Estimated by a model fitted to DFT

When interstitial Be next to interstitial Cu in HfO2 in Pca21 is calculated with estimated HSE06 (remark: shallow levels aren't counted), the transition level above valence band (-1/-3) is 5.54 eV.